Surrogate-model predictions

compound & theory & remark & ideal work of separation [J m-2] \\
\hline
NbSe₂(0001) on top of Ti₆O(0001) & ML-estimated r²SCAN+rVV10 & - & 3.1 \\
BaNb₄O₆(001) on top of MgO(100) & ML-estimated r²SCAN+rVV10 & this method failed a lab check: work of separation & 1.9 \\
HfSi(210) on top of TiAlN₂(001) [rock salt (100)] & ML-estimated r²SCAN+rVV10 & - & 2.2 \\
Sb₂Te(0001) on top of Cu₃Au(110) & ML-estimated r²SCAN+rVV10 & - & 1.3 \\
Cu₂O(110) on top of KBiS₂(101̄4) & ML-estimated r²SCAN+rVV10 & - & 1.3 \\
Ta₂N(112̄1̄) on top of Cu₂O(110) & ML-estimated r²SCAN+rVV10 & this method failed a lab check: work of separation & 3 \\
Cu₃Al(001) on top of Ag(111) & ML-estimated r²SCAN+rVV10 & - & 2.4 \\
Na₂O(110) on top of AgCuS(010) & ML-estimated r²SCAN+rVV10 & - & 0.6 \\
La(001) bonded to LiTaO₃(101̄0) (lithium niobate type) & ML-estimated r²SCAN+rVV10 & this method failed a lab check: a work of adhesion's change between two substrates & 1.5 \\
Ba₂ZnBi₂(110) on top of CaZn₂As₂(0001) & ML-estimated r²SCAN+rVV10 & - & 0.7 \\
NbRu(111) on top of Ba₂Nb₅O₉(001) & ML-estimated r²SCAN+rVV10 & - & 2.7 \\
hexagonal GaN(101̄0) on top of K₂PtS₂(011) & ML-estimated r²SCAN+rVV10 & - & 0.6 \\
RbF(100) on top of SrCN₂(112̄0) & ML-estimated r²SCAN+rVV10 & - & 0.5 \\
Bi(011̄2) on top of MgO(100) & ML-estimated r²SCAN+rVV10 & this method failed a lab check: work of separation & 0.3 \\
P63mc AlN(11-20) on C2/c Nb2O5(100) & ML-estimated r²SCAN+rVV10 & - & 2.5 \\
Pd(111) bonded to GaN(112̄0) (wurtzite type) & ML-estimated r²SCAN+rVV10 & this method failed its lab check & 2.3 \\